crystal & space group & method & remark & predicted electronic band gap [eV] \\
\hline
monoclinic Nb8B8O31S & Cm & ML-hybrid DFT (HSE06) & - & 2.6 \\
monoclinic Li6Sc3Tl12Ir9S28 & C2/c & ML-hybrid DFT (HSE06) & - & 1.0 \\
Sc2Mn3SiSn3O18 & C2/c & ML-hybrid DFT (HSE06) & - & 0.9 \\
trirutile Li2GeF6 & - & ML-hybrid DFT (HSE06) & - & 8.9 \\
cubic Cs6CaBr8 & Fm-3m & ML-hybrid DFT (HSE06) & - & 5.5 \\
rhombohedral NaTaBr6 & R-3 & ML-hybrid DFT (HSE06) & - & 2.8 \\
tetragonal Ra4MnO5 & I4/m & ML-hybrid DFT (HSE06) & - & 2.5 \\
triclinic C21H15BrN2S & P-1 & an ML model of an optimally tuned hybrid & - & 4.2 \\
orthorhombic Hg5H9O4PS & Pna2_1 & ML-hybrid DFT (HSE06) & - & 2.1 \\
orthorhombic GdIn2AsO7 & Pca2_1 & ML-DD-RSH-CAM with spin-orbit coupling & - & 4.5 \\
monoclinic Ag2BeGeSe3S & Cm & ML-GW (G0W0@HSE06) & - & 1.6 \\
trigonal CsKZnGeSe4 & P-3 & ML-hybrid DFT (HSE06) & - & 2.8 \\
monoclinic Li2Sm2ThTl2Te7 & Pm & ML-hybrid DFT (HSE06) & 4f levels left out & 1.4 \\
rhombohedral Ti2CO & R-3m & ML-hybrid DFT (HSE06) & - & 0.0 \\
tetragonal AgCuRuF6 & P4_2nm & ML-hybrid DFT (HSE06) & - & 1.0 \\
triclinic SrMg3Mo10F66 & P-1 & ML-hybrid DFT (HSE06) & - & 1.6 \\